{"compound": "orthorhombic Co₃Zn₁₀", "space_group": "Fmm2", "method": "ML-r²SCAN, quasi-harmonic to first order", "mean linear thermal expansion coefficient at room temperature from r2SCAN [ppm/°C]": 17.7}
{"compound": "cubic Hf₃TiAl₆Pt₆", "space_group": "F-43m", "method": "ML-r²SCAN, quasi-harmonic to first order", "mean linear thermal expansion coefficient at room temperature from r2SCAN [ppm/°C]": 6.9}
{"compound": "vigezzite (calcium metaniobate)", "method": "ML-DFT (r2SCAN)", "direction-averaged coefficient of linear thermal expansion (CLTE) at room temperature [ppm/°C]": 8.9}
{"compound": "cubic Zr₃Si", "space_group": "Pm-3n", "method": "ML-r²SCAN, quasi-harmonic to first order", "mean linear thermal expansion coefficient at room temperature from r2SCAN [ppm/°C]": 8.7}
{"compound": "orthorhombic MgAl₂Nb₄O₁₀", "space_group": "Pnnm", "method": "ML-r²SCAN, quasi-harmonic to first order", "mean linear thermal expansion coefficient at room temperature from r2SCAN [ppm/°C]": 4.7}
{"compound": "cubic Laves phase ScNi₂", "method": "ML-r²SCAN, quasi-harmonic to first order", "mean linear thermal expansion coefficient at room temperature from r2SCAN [ppm/°C]": 11.1}
{"compound": "NiPdHf", "space_group": "P23", "method": "ML-DFT (r2SCAN)", "direction-averaged coefficient of linear thermal expansion (CLTE) at room temperature [ppm/°C]": 10.4}
{"compound": "rhombohedral NiIn₂O₅", "space_group": "R-3", "method": "ML-r²SCAN, quasi-harmonic to first order", "mean linear thermal expansion coefficient at room temperature from r2SCAN [ppm/°C]": 6.8}
{"compound": "orthorhombic NbSi", "space_group": "Cmcm", "method": "ML-DFT (r2SCAN)", "direction-averaged coefficient of linear thermal expansion (CLTE) at room temperature [ppm/°C]": 7.4}
{"compound": "hexagonal Y₂BeGeTe", "space_group": "P-6m2", "method": "ML-r²SCAN+rVV10, quasi-harmonic to first order", "mean linear thermal expansion coefficient at room temperature from r2SCAN [ppm/°C]": 10.1}
{"compound": "triclinic TiTaVO₆", "space_group": "P-1", "method": "ML-r²SCAN, quasi-harmonic to first order", "mean linear thermal expansion coefficient at room temperature from r2SCAN [ppm/°C]": 5.3}
{"compound": "LaCAsO6", "space_group": "P-6", "method": "ML-r²SCAN, quasi-harmonic to first order", "mean linear thermal expansion coefficient at room temperature from r2SCAN [ppm/°C]": 4.8}
{"compound": "orthorhombic V₂Pd₃", "space_group": "Cmcm", "method": "ML-DFT (r2SCAN)", "direction-averaged coefficient of linear thermal expansion (CLTE) at room temperature [ppm/°C]": 12.1}
{"compound": "monoclinic U₃V₂Ga₃Fe₈Co₁₈", "space_group": "C2/m", "method": "ML-r²SCAN, quasi-harmonic to first order", "mean linear thermal expansion coefficient at room temperature from r2SCAN [ppm/°C]": 10.9}
{"compound": "tetragonal ScPt₆In", "space_group": "P4/mmm", "method": "ML-r²SCAN, quasi-harmonic to first order", "mean linear thermal expansion coefficient at room temperature from r2SCAN [ppm/°C]": 9.9}
{"compound": "cubic Mg₃ZrTi₂Tl₃Rh₃", "space_group": "F-43m", "method": "ML-DFT (r2SCAN)", "direction-averaged coefficient of linear thermal expansion (CLTE) at room temperature [ppm/°C]": 12.6}
{"compound": "Pt4InSn", "space_group": "Pmc21", "method": "ML-DFT (r2SCAN)", "direction-averaged coefficient of linear thermal expansion (CLTE) at room temperature [ppm/°C]": 11.3}
{"compound": "orthorhombic Zn₃Ga₂Co₂₀Si₅", "space_group": "Pmm2", "method": "ML-r²SCAN, quasi-harmonic to first order", "mean linear thermal expansion coefficient at room temperature from r2SCAN [ppm/°C]": 12.0}
{"compound": "cubic Co₃IrSi₈", "space_group": "Pm-3m", "method": "ML-DFT (r2SCAN)", "direction-averaged coefficient of linear thermal expansion (CLTE) at room temperature [ppm/°C]": 8.1}
{"compound": "monoclinic RaDyCuTe₃", "space_group": "C2", "method": "ML-r²SCAN+rVV10, quasi-harmonic to first order", "mean linear thermal expansion coefficient at room temperature from r2SCAN [ppm/°C]": 14.8}
{"compound": "cubic Ga₄Sb₃As", "space_group": "P-43m", "method": "ML-r²SCAN+rVV10", "direction-averaged coefficient of linear thermal expansion (CLTE) at room temperature [ppm/°C]": 6.6}
{"compound": "LiBaScSe3", "space_group": "Cmcm", "method": "ML-DFT (r2SCAN)", "direction-averaged coefficient of linear thermal expansion (CLTE) at room temperature [ppm/°C]": 17.1}
{"compound": "monoclinic Ga₇Ge₂", "space_group": "P2₁/m", "method": "ML-DFT (r2SCAN)", "direction-averaged coefficient of linear thermal expansion (CLTE) at room temperature [ppm/°C]": 17.6}
{"compound": "cubic HfAl₃ (hafnium trialuminide)", "space_group": "Pm-3m", "method": "ML-DFT (r2SCAN)", "direction-averaged coefficient of linear thermal expansion (CLTE) at room temperature [ppm/°C]": 11.6}